Rough figures, taken from calculations and perturbed at random.

Property: segregation energy (from the interior of Si); system: magnesium substituted for germanium or silicon at the interface of Ge grown on Si(110) (0.8×10¹⁴ per cm²); approximate r2SCAN value: -1.05 eV.
For reference, the approximate r²SCAN+rVV10 work of separation for a film of tetragonal CoGa3(100) on cubic CdTe(110) (remark: this method failed a lab check: work of separation) is about 0.7 J/m².
Note that the approximate PBE0 transition level above valence band (+2/+1) for F on O's site next to Li on Ga's site in beta-Ga2O3 (C2/m) is about 0.5 eV.
The entry for Be incorporated on Al or Ga sites at the AlAs/GaAs(001) heterojunction interface (1.56×10¹⁴ per cm²) records the approximate HSE06 energy relative to the main interface site (in place of Ga, in the interior of GaAs) as 0.01 eV.
